# ML estimates for known or invented materials (not simulated directly)

When an interstitial hydrogen atom in La3AgSiS7 in P63, no. 173 (at the chemical potential limit most favorable to the defect) is calculated with ML-r²SCAN with HSE06 band edges (remark: further charges may be stable), the formation energy at the VBM for charge state 0 is 2.35 eV. We ran ML-r²SCAN+rVV10 with HSE06 band edges on a francium antisite on the sodium site in FrNaTe (francium sodium telluride) in P4/nmm, no. 129 (at the chemical potential limit most favorable to the defect) (remark: further charges may be stable) and found that its formation energy at the VBM for charge state 0 is 0.80 eV. We ran ML-r²SCAN with HSE06 band edges on an interstitial hydrogen atom in MgV3O6 (magnesium vanadium oxide) in P1, no. 1 (at the chemical potential limit most favorable to the defect) (remark: further charges may be stable) and found that its formation energy at the VBM for charge state 0 is 0.98 eV. We ran ML-r²SCAN with HSE06 band edges on bromine substituting for tellurium in FeTe2 (iron ditelluride) in Pnnm, no. 58 (at the chemical potential limit most favorable to the defect) (remark: further charges may be stable) and found that its formation energy at the VBM for charge state 0 is 1.78 eV.